# Values estimated by a neural network for possibly hypothetical materials

| Crystal | Space group | Theory | Estimated rate of change of the minimum vertical gap with the natural logarithm of volume [eV] |
|---|---|---|---|
| CuTa₁₆Mo₇O₄₈ (copper tantalum molybdenum oxide) | P1, triclinic | ML-r²SCAN+U | 0.21 |
| Ba₂NbN₃ (barium niobium nitride) | C2/c, monoclinic | ML-r2SCAN | 0.00 |
| Ca3BCAsCl2 | Pnma | ML-r2SCAN | 1.62 |
| La3Ga5GeO14 | P321 | ML-r2SCAN | -5.43 |
| AgMgAsO₄ | I4̄, tetragonal | ML-r2SCAN | 0.60 |
| C4Na2CoN2O5Se | P21 | ML-r²SCAN+rVV10 | 0.61 |
| AcCl₃ (actinium chloride) | P6₃/m, hexagonal | ML-r²SCAN+rVV10 | 0.35 |
| Ba₄Mn₄O₁₁ (barium manganese oxide) | P1, triclinic | ML-r2SCAN | 0.22 |
| CdNiTeSeO₈ | P3̄m1, trigonal | ML-r²SCAN+U | -2.63 |
| AlMoF₆ (aluminum molybdenum fluoride) | Fm3̄m, cubic | ML-r²SCAN+U | -2.64 |
| KLi3S2 | C2/m | ML-r2SCAN | -3.86 |
| ordered LiCaSb₀.₇₅As₀.₂₅ | Pmn2₁, orthorhombic | ML-r²SCAN+rVV10 | 2.26 |
| Ca₃SnO (calcium tin oxide) | Pm3̄m, cubic | ML-r2SCAN | 1.41 |
| C₄H₄Br₂GeN₈O₆ | P2₁/c, monoclinic | ML-r²SCAN+rVV10 | 0.78 |
| SrCdRhO₆ (strontium cadmium rhodium oxide) | P1, triclinic | ML-r²SCAN+U | 0.77 |
| Ba₂GeO₂Te₂ | P1, triclinic | ML-r2SCAN | 1.15 |
| Rb₂ThNb₄Mo₆O₃₁ | P3, trigonal | ML-r2SCAN | -0.52 |
| C6H16Br2GeP2 | C2/c | ML-r²SCAN+rVV10 | -0.09 |
| TlHg(SeO₄)Cl | R3m, rhombohedral | ML-r2SCAN | 1.88 |
| Na3FeN2O8 | C2/c | ML-r²SCAN+U | -0.12 |
| Ca2SnO4 | P4122 | ML-r2SCAN | -5.80 |
| Zn2TiO4 | P21/c | ML-r2SCAN | -0.58 |
| H7C4S3N2O2 | Cc | ML-r²SCAN+rVV10 | 0.96 |
| Cs₂NaSi₆N₉ | P6₃/m, hexagonal | ML-r2SCAN | -6.59 |